Learned estimates of DFT results (not first-principles results).

AgIn2AsSe2 (space group I-4m2, no. 119) was studied in ML-r2SCAN and r2SCAN+rVV10, where its high-frequency dielectric constant equals 10.4.
NbZnAl (space group Imma, no. 74) was studied in ML-r²SCAN, where its free-carrier plasma frequency equals 2.20 eV.